compound  symmetry  functional  rms Fermi velocity [×10⁵ m/s]
GaTa3Mn8  Cm  ML-DFT-r2SCAN  1.36